# Predictions of a model fitted to DFT (not simulated directly)

## La2Al2Ga3 in C2/m
ML-r²SCAN results
permittivity at 633 nm (ε2): 27.1